Surrogate-model predictions

ML-estimated HSE06 predicts that interstitial Pd atoms carrying total charge 0 in ZrSiO4 (zircon-type) has a migration barrier of 0.13 eV.